Surrogate-model predictions

surrogate HSE06 gives the Na_i-W_Hf complex in baddeleyite-type hafnium oxide (remark: shallow levels aren't counted) a transition level above valence band (+2/+1) of 3.27 eV.